Machine-learning estimates, not calculations

ML-hybrid DFT (HSE06) gives the P–vacancy complex (P$_\text{Si}$–v$_\text{C}$) in zinc-blende carborundum (remark: shallow levels aren't counted) a transition level above valence band (+1/0) of 1.9 eV. estimated hybrid DFT (HSE06) predicts that the N–Ni complex (N$_\text{O}$–Ni$_\text{Hf}$) in baddeleyite-type hafnium dioxide has a binding energy (positive if they attract) (Fermi level at the conduction band's bottom) of -0.68 eV.